Estimates, from a fitted model

Table. ML-estimated H_V [GPa].
TiAl4C4 11.0
Ca0.2328Ce0.6983Mg2.061Al0.008 1.87
SrZn4Ga4Te12Ag2 1.84
Ru3Ti2Si4 13.1
Ti0.82Ta0.1AlV0.08 4.12
Er5CuSn3 3.43
BrSb0.94Bi0.06Se 0.69
Na0.51Li0.49 0.089
HfMn2Si2 9.0
Mg4Mo 1.94
RbNb5Si2B2 13.2
Ca0.931Mg2.061Al0.002B0.006 1.99
TmCu8P5O22 7.0
LiNdEuS3 2.46
AsB2 16.0
SnZn7As6 3.19